Estimated by a model fitted to DFT

Formula; System; Theory; Binding energy (positive if they attract) (Fermi level at mid-gap) [eV]
4H-SiC; Au_Si-In_C pair; estimated HSE06; 1.89